Estimates for ideal, clean interfaces

compound & theory & remark & work of separation [J/m²] \\
\hline
YbIn(100) with an AlTi4N3(0001) overlayer & surrogate r2SCAN+rVV10 & - & 3.37 \\
Ir(111) with a Fe3Si(111) overlayer & surrogate r2SCAN+rVV10 & - & 4.83 \\
NdPt2(110) with a NbGa3(001) overlayer & surrogate r2SCAN+rVV10 & - & 3.13 \\
Fm-3m Pb(100) on Pnma CaZrO3(010) & surrogate r2SCAN+rVV10 & this method failed a lab check: work of separation & 0.55 \\
LaRh(010) with a V3B4(001) overlayer & surrogate r2SCAN+rVV10 & - & 2.84 \\
KBr(100) with a PaAs2(001) overlayer & surrogate r2SCAN+rVV10 & this method failed a lab check: work of separation & 0.3 \\
Ba2BiSbO6(11-20) with a SrGd2O4(001) overlayer & surrogate r2SCAN+rVV10 & - & 1.22 \\
Sr(001) on a SrMoO4(001) substrate & surrogate r2SCAN+rVV10 & this method failed a lab check: a work of adhesion's change between two substrates & 0.81 \\
BaAu2O4(110) with a Ni3C(01-12) overlayer & surrogate r2SCAN+rVV10 & this method failed a lab check: work of separation & 3.03 \\
P42/nmc Nb4O5(201) on P42/mnm MgF2(110) & surrogate r2SCAN+rVV10 & this method failed a lab check: work of separation & 0.93 \\
Ce(001) on ScB2(10−11) (aluminium diboride structure) & surrogate r2SCAN+rVV10 & this method has passed no lab check, and failed one on pairs that react & 2.49 \\
Fm-3m TiC(100) on Fm-3m SrO(100) & surrogate r2SCAN+rVV10 & this method failed a lab check: work of separation & 0.62 \\
HfSi(001) with a Pt3Si(10-1) overlayer & surrogate r2SCAN+rVV10 & - & 3.75 \\
CuRhO2(10-14) with a PdCoO2(01-12) overlayer & surrogate r2SCAN+rVV10 & this method failed a lab check: work of separation & 1.6 \\
FeSe2(101) with a SrCN2(11-20) overlayer & surrogate r2SCAN+rVV10 & - & 0.56 \\
Pt3Si(11-1) with a Sn(100) overlayer & surrogate r2SCAN+rVV10 & - & 2.37 \\